Approximate values from a learned model for possibly hypothetical materials:

calcium phosphide (CaP<sub>3</sub>) (space group Pm-3m, #221), (110) surface by ML-r²SCAN → WF 3.59 eV
amorphous As13Se87 by ML-HSE06 (remark: a learned potential made the glass) → predicted bandgap without tail states 2.17 eV
intermetallic Co<sub>3</sub>Rh<sub>2</sub>Pd (space group R32, #155) by ML-r²SCAN → bulk elastic modulus 211 GPa
Hf<sub>2</sub>TiH<sub>6</sub>O<sub>9</sub> (space group P2<sub>1</sub>/c, #14) by ML-r²SCAN → bulk elastic modulus 75 GPa
LiAsP<sub>2</sub>O<sub>7</sub> (space group C2, #5), 300 K by ML-r²SCAN → monoisotopic lattice thermal conductivity 1.65 W/(m·K)
Sr2SnO3 (space group P21/c) by ML-r2SCAN+U and HSE06 → ion-clamped dielectric constant 4.10
In<sub>2</sub>TeSe (space group P-6m2, #187), tellurium monovacancy, at the chemical potential limit most favorable to the defect by ML-r2SCAN+rVV10 with HSE06 band edges (remark: further charges may be stable) → formation energy for E<sub>F</sub> in the middle of the band gap 1.18 eV
glassy Al<sub>0.37</sub>Zr<sub>0.32</sub>Ta<sub>0.31</sub>O<sub>1.97</sub> by ML-r²SCAN (remark: a learned potential made the glass) → DC dielectric constant 16.3
LaY<sub>0.5</sub>In<sub>0.5</sub>O<sub>3</sub>/CaZrO<sub>3</sub> heterojunction on a (001) KNbO<sub>3</sub> substrate by an ML model of a dielectric-dependent hybrid + SOC (remark: this method failed a lab check) → valence band offset E<sub>v</sub>(LaIn<sub>0.5</sub>Y<sub>0.5</sub>O<sub>3</sub>) − E<sub>v</sub>(CaZrO<sub>3</sub>) 0.52 eV
Pb<sub>0.5</sub>Ba<sub>0.5</sub>SnO<sub>3</sub>/SrHfO<sub>3</sub> heterojunction on a (001) CaTiO<sub>3</sub> substrate by an ML model of a dielectric-dependent hybrid + SOC (remark: this method failed a lab check) → conduction band offset E<sub>c</sub>(SrHfO<sub>3</sub>) − E<sub>c</sub>(Ba<sub>0.5</sub>Pb<sub>0.5</sub>SnO<sub>3</sub>) 2.43 eV
titanium zirconium nitride (Ti<sub>2</sub>Zr<sub>2</sub>N<sub>5</sub>) (space group P6<sub>3</sub>/mmc, #194) by ML-r²SCAN → shear modulus 114 GPa
gallium phosphide (GaP) (space group P31m, #157), (10-10) surface by ML-r2SCAN+rVV10 → specific surface energy 0.96 J m-2